{"formula": "CuZnScO3", "sg": "R3m", "case": "(11-20) surface", "xc": "ML-DFT (r2SCAN)", "E_vac − E_VBM [eV]": 4.5}